Formula	Space group	System	Theory	Anharmonic linewidth/frequency (heat-capacity-weighted, %)
GaCrS3	Pnma	at 300 K	ML-DFT (r2SCAN)	0.54
BeSiN2 (beryllium silicon nitride)	Pna21	at 300 K	ML-DFT (r2SCAN)	0.13
Sb2Te3PSe2	C2221	at 300 K	ML-DFT (r2SCAN)	4.58
HgMgO3	P21/m	at 300 K	ML-r2SCAN+U	2.17
Mn4K2O9	P-3c1	at 300 K	ML-r2SCAN+U	1.03
Ba8Mg4Sb4As3P	Cm	at 300 K	ML-r2SCAN+rVV10	1.71
AgF3 (silver(III) fluoride)	P321	at 300 K	ML-DFT (r2SCAN)	5.46
KNa6(BO3)2F	Pnma	at 300 K	ML-DFT (r2SCAN)	5.77
LuAlAg2Te2F4	Pnma	at 300 K	ML-DFT (r2SCAN)	5.88
Li2HgZnI4	I-42m	at 300 K	ML-DFT (r2SCAN)	6.01
KBaSb	P-62m	at 300 K	ML-r2SCAN+rVV10	2.43
Gd3IrS6	R-3	at 300 K	ML-DFT (r2SCAN)	1.45
DyY2O4Br	P4/mmm	at 300 K	ML-DFT (r2SCAN)	2.08
GeV3O9	P-1	at 300 K	ML-DFT (r2SCAN)	2.55
YBiIrO6	P-31c	at 300 K	ML-DFT (r2SCAN)	3.36
LiYSi2Se6	Pnnm	at 300 K	ML-r2SCAN+rVV10	2.96
HfMgNi2MoWO10	I-4	at 300 K	ML-DFT (r2SCAN)	3.13
K2Li3GaO4	Pnma	at 300 K	ML-r2SCAN+U	4.34
Mg6CdBTe3AsSe4	P63mc	at 300 K	ML-r2SCAN+rVV10	1.01
Cr2SO6	P42/mnm	at 300 K	ML-r2SCAN+U	0.57
Sc3ONSe2	C2/m	at 300 K	ML-DFT (r2SCAN)	1.34
H2S2 (hydrogen persulfide)	P-62m	at 300 K	ML-r2SCAN+rVV10	7.46
LuPuO4	P4/mmm	at 300 K	ML-DFT (r2SCAN)	2.04
CaTe3O7	P21/c	at 300 K	ML-DFT (r2SCAN)	3.48
Cs2Be2AsP	Cm	at 300 K	ML-r2SCAN+rVV10	2.15
NdTaO4 (neodymium orthotantalate)	C2/c	at 300 K	ML-DFT (r2SCAN)	2.49
PrScSiO5	C2	at 300 K	ML-DFT (r2SCAN)	2.36
Li8Ca4Zr4Sn7Ge7O44	Pmma	at 300 K	ML-DFT (r2SCAN)	2.75
CoGaAlO4	P41	at 300 K	ML-r2SCAN+U	1.03
ZnCdGe2P4	I-4	at 300 K	ML-DFT (r2SCAN)	0.65
ScAs3S6	P3	at 300 K	ML-r2SCAN+rVV10	2.56
BaGe2As2	P42mc	at 300 K	ML-r2SCAN+rVV10	1.77